Predictions of a model fitted to DFT for materials that may not exist (not first-principles results).

When Ca4TaS2N5 in P321 is calculated with ML-r2SCAN and r2SCAN+rVV10, the ε_∞ is 5.40.
We ran ML-r2SCAN+rVV10 on tetragonal Rb2HfBr5F in #107 and found that its bulk modulus B is 16.7 GPa.
When the Rh(110)/ML SnSe contact is calculated with ML-r2SCAN+rVV10, the unrelaxed separation energy per unit area is 3.89 J/m^2.
We ran ML-r2SCAN on monoclinic Pd2C in #12 (remark: without LO-TO splitting) and found that its highest Γ-point phonon frequency is 852 cm⁻¹.
When P63/mmc PtSb(10-10) on F-43m AlP(110) is calculated with ML-r2SCAN+rVV10 with HSE06 band edges (remark: this method failed a lab check), the n-type barrier height is 0.91 eV.
When migration of the Tl vacancy in monoclinic Cs4KTlTi2O7 in #4 (ion charge: 2, path: the easiest) is calculated with ML-HSE06 on a learned potential's paths, the migration barrier is 0.97 eV.
When tin zinc yttrium oxide glass (Zn/(Sn+Zn+Y) = 0.23, Y/(Sn+Zn+Y) = 0.07) is calculated with ML-r2SCAN+rVV10 (remark: a learned potential made the glass), the Young's modulus is 122 GPa.
When trigonal C3H5Cl3MnN2 in #156 is calculated with ML-HSE06, the predicted E_gap is 4.92 eV.
We ran ML-r2SCAN with HSE06 band edges on RuZn3 on Si(111) (remark: this method failed a lab check) and found that its n-type barrier height is 0.57 eV.
When In0.875Ga0.125As/In0.875Al0.125P on GaAs(001) is calculated with ML-HSE06 + SOC (remark: this method failed a lab check), the ΔE_c (In0.875Al0.125P relative to In0.875Ga0.125As) is 0.63 eV.
When Te-site Sb (SbTe) in orthorhombic Ag2SnTeS2 in #44 is calculated with ML-HSE06 (remark: further charges may be stable), the trap level E_t − E_v (0/1-) is 0.65 eV.
We ran ML-r2SCAN on the (110) face of tetragonal FeIr3 in #139 and found that its surface formation energy is 2.91 J/m^2.